# Approximate values from a learned model for known or invented materials (not first-principles results)

| crystal | space group | method | result |
|---|---|---|---|
| Ca2Mg6Nb5O15 | Immm | ML-r2SCAN meta-GGA | F_vib(1000 K) -191 meV/atom |
| NiMg2 | C2 | ML-r2SCAN+rVV10 | interband ε2 at 1.25 eV 21.7 |
| LaY7Al7GaN16 | C2/c | ML-r2SCAN meta-GGA | elastic constant C66 89.5 GPa |
| TaTi8V8N18 | P4/mmm | ML-r2SCAN meta-GGA | DOS(EF) 0.383 per eV per atom |
| Sr2P3AlGe4 | P-4m2 | ML-r2SCAN meta-GGA | B/G 2.08 |
| Ca4PtGe3 | Pmm2 | ML-r2SCAN meta-GGA | intensity reflection coefficient at 450 nm 41.8 % |
| TaZr3C2 | P-3m1 | ML-r2SCAN meta-GGA | Young modulus 156 GPa |
| Sr2Au4AlHf3 | P-4m2 | ML-r2SCAN meta-GGA | L* (CIELAB colour) 76.9 |
| Cu3Au7 | Pmmn | ML-r2SCAN meta-GGA | interband ε2 at 3 eV 7.75 |
| Pu3Pa3Si2 | P42/n | ML-r2SCAN meta-GGA | θD 218 K |
| BiCr5O10 | P1 | ML-r2SCAN+U shifted to the HSE06 gap | E_onset (direct absorption, α = 10/μm) 1.23 eV |
| MnGa2Te2Se4 | P-42m | ML-r2SCAN+rVV10 | hole effective mass in the ab plane 0.77 m_e |